Estimates, from a fitted model

# ML-estimated static dielectric constant ε_s; ML-estimated Debye temperature [kelvin]; ML-estimated formation enthalpy per atom [eV per atom]; ML-estimated band gap energy [eV]; ML-estimated atomic volume Ω [Å³]
Sr2Ti2NiO7: 28.1, 477, -3.04, 2.84, 12.57
NPO3: 4.14, 312, -1.45, 5.26, 14.64
SnNi2TlPS7: 13.0, 232, -0.48, 1.52, 21.1
PbZr0.88Ti0.12O3: 109, 341, -2.68, 3.69, 14.23
Rh2MnS4 (#227): 13.1, 306, -0.67, 1.09, 17.92
YbH3: 13.6, 347, -0.51, 1.81, 9.41
KBC: 11.7, 693, -0.14, 1.52, 13.10
P213 BiRhSe: 35.3, 270, -0.48, 0.34, 20.7